Surrogate-model predictions

We ran ML-HSE06 on C on Si's site next to Ti on C's site in 4H-SiC in P63mc (remark: shallow levels aren't counted) and found that its transition level above valence band (0/-1) is 2.78 eV. We ran surrogate HSE06 on Al on Si's site next to As on O's site in Si2N2O in Cmc21 (remark: shallow levels aren't counted) and found that its transition level above valence band (0/-1) is 2.3 eV. We ran surrogate HSE06 on an Al-for-In substitution next to a S-for-O substitution in bixbyite In2O3 in Ia-3, #206 (remark: shallow levels aren't counted) and found that its transition level above valence band (+4/+2) is 1.01 eV. When an Al-for-Zr substitution next to Be at an interstitial site in monoclinic ZrO2 in P21/c, #14 is calculated with ML-HSE06 (remark: shallow levels aren't counted), the transition level above valence band (+2/+1) is 0.3 eV. We ran surrogate HSE06 on a Te-for-O substitution next to a Zr-for-Al substitution in alpha-Al2O3 in R-3c, #167 (remark: shallow levels aren't counted) and found that its transition level above valence band (0/-1) is 6.97 eV. When a La-for-B substitution next to F at an interstitial site in h-BN in P63/mmc, #194 is calculated with estimated HSE06 (remark: shallow levels aren't counted), the transition level above valence band (+1/0) is 1.6 eV. We ran ML-HSE06 on K at an interstitial site next to a native Sn interstitial in alpha-SnO in P4/nmm, #129 (remark: shallow levels aren't counted) and found that its transition level above valence band (+3/+1) is 0.3 eV. We ran ML-estimated HSE06 on a Hf-for-In substitution next to vanadium at an interstitial site in indium gallium zinc oxide (InGaZnO4) in P2/m, #10 (an ordered alloy) (remark: shallow levels aren't counted) and found that its transition level above valence band (+2/+1) is 2.53 eV. When Ge on Zr's site next to La on Hf's site in HfZrO4 in Pc (an ordered alloy) is calculated with ML-predicted HSE06 (remark: shallow levels aren't counted), the transition level above valence band (+2/+1) is 0.42 eV. We ran ML-predicted HSE06 on a Re-for-Mo substitution next to a Ta-for-Mo substitution in 2H-MoS2 in P63/mmc, #194 (remark: shallow levels aren't counted) and found that its transition level above valence band (0/-1) is 1.42 eV. We ran ML-HSE06 on a C-for-O substitution next to an Y-for-Be substitution in wurtzite BeO in P63mc, #186 (remark: shallow levels aren't counted) and found that its transition level above valence band (+3/+2) is 1.93 eV. We ran ML-estimated HSE06 on Br on O's site next to C on O's site in cubic Sc2O3 in Ia-3 (remark: shallow levels aren't counted) and found that its transition level above valence band (+7/+5) is 1.93 eV. We ran ML-predicted HSE06 on a Cu-for-Si substitution next to a La-for-Zr substitution in ZrSiO4 in I41/amd, #141 (remark: shallow levels aren't counted) and found that its transition level above valence band (-2/-3) is 2.63 eV. When an Ag-for-Ge substitution next to a Re-for-Ge substitution in zinc-blende Si0.5Ge0.5 (an ordered alloy) is calculated with ML-estimated HSE06 (remark: shallow levels aren't counted), the transition level above valence band (+2/+1) is 0.16 eV. We ran ML-HSE06 on an Ag-for-Al substitution next to an Al vacancy defect in aluminum nitride (AlN) (remark: shallow levels aren't counted) and found that its transition level above valence band (+1/0) is 1.1 eV. We ran ML-predicted HSE06 on Ca on Al's site next to Hf on La's site in rhombohedral LaAlO3 in R-3c (remark: shallow levels aren't counted) and found that its transition level above valence band (+1/0) is 0.55 eV.